ML-r2SCAN predicts that monoclinic LiLa(CN2)2 in P21/m, monoclinic has a largest phonon band gap of 679 cm⁻¹.